Q: What does ML-r2SCAN+U give for neutral V_Cr in KCr3O5 (#12) (at the Cr-rich extreme)?
A: The defect formation energy is 6.1 eV.